Machine-learning estimates, not calculations

[ML-estimated r2SCAN+rVV10] fcc Ac (111) on top of L12 VRh3 (111): work of separation (WoS) = 3.33 J/m2
[ML-estimated r2SCAN+rVV10] hexagonal MnTe (10-12) on top of rhombohedral Y6WO12 (10-11): work of separation (WoS) = 1.34 J/m2